# Properties predicted by machine learning for real and hypothetical materials

- MgZn6Pt2Rh (#160): ML-r2SCAN intraband plasma frequency 5.13 eV
- Nb (P63/mmc), dilute Pd solute: ML-r2SCAN impurity solution energy relative to its pure element -0.67 eV
- LaAlSbAs (11-20) surface (#160): ML-r²SCAN+rVV10 surface energy σ 0.85 J/m2
- GdB6 on an AlAs(001) substrate: ML-r2SCAN interfacial energy 0.90 J/m2
- TlCd(NO2)3 (#146), interstitial H (H(i)): ML-HSE06 (remark: further charges may be stable) (0/+) level relative to the valence band maximum 1.92 eV
- Rb5KH6 (C2/m): ML-r²SCAN+rVV10 hole mass 1.47 mₑ
- TlAcO3 (P21/m), (102) surface: ML-r2SCAN surface energy σ 0.60 J/m2
- Ca5Al6Bi4O20 (110) surface (#111), from the bulk band edges: ML-HSE06 ionization energy 6.11 eV
- U2InGaN6 (#26): ML-HSE06 formation enthalpy -0.73 eV per atom
- Sc30SbSi9 (211) surface (#12): ML-RPBE DFT-RPBE adsorption energy E_ads of H -1.15 eV
- WSSe monolayer (Se side down) supported on ZrC(100): ML-r²SCAN+rVV10 with HSE06 band edges (remark: this method failed a lab check) electron barrier height 0.66 eV
- amorphous Se57Te29Ge14: ML-r²SCAN+rVV10 (remark: a learned potential made the glass) formation energy E_f -0.04 eV per atom
- KYZrO4 (#113): ML-r2SCAN static relative permittivity 17.0
- amorphous Ta2O5-Nb2O5-Al2O3-SiO2 (26.5 mol% Nb2O5, 23 mol% SiO2 and 21.2 mol% Al2O3, balance Ta2O5): ML-r²SCAN+rVV10 (remark: a learned potential made the glass) formation energy E_f -2.98 eV per atom
- VRh3 on α-Ga2O3(0001): ML-r2SCAN interfacial energy 1.64 J/m2
- La2OBr2 (01-12) surface (#164): ML-r²SCAN+rVV10 surface energy σ 0.46 J/m2